Crystal & Symmetry & Case & Theory & Result \\
\hline
Mo3O7F2 & Amm2, #38 & - & ML-r2SCAN & formation energy -2.28 eV per atom \\
MgTe (magnesium telluride) & Cmce, #64 & (001) surface plane & ML-r2SCAN+rVV10 & surface energy per unit area 0.29 J m-2 \\